Predictions of a model fitted to DFT for possibly hypothetical materials (not calculations).

formula; method; remark; reversible work per unit area to separate the interface into two free surfaces [J m⁻²]
Co(0001) on SnO2(101) (rutile structure); ML-r2SCAN+rVV10; this method failed a lab check; 2.31
TaN-terminated TaN(112̄1) (ε-TaN type) with a Pt(111) overlayer; ML-r2SCAN+rVV10; this method failed a lab check; 3.92
Cr(110) on BaO(110) (rock salt structure); ML-r2SCAN+rVV10; this method failed a lab check; 1.68
Sr-terminated cubic perovskite-type SrMoO₃(001) with a CoAl(110) overlayer; ML-r2SCAN+rVV10; this method failed a lab check; 1.29